Crystal  Symmetry  Functional  Result
Ni-Rh-In compound Ni4Rh2In  C2/m  ML-r2SCAN meta-GGA  formation energy from the elements -0.04 eV atom⁻¹
SiGe(001)–RhBi interface  -  ML-r2SCAN meta-GGA  interfacial energy -0.28 J m⁻²